According to ML-r2SCAN, LiNb3O8 (lithium triniobate) (Cm) has a largest harvesting figure of 14.18 GPa.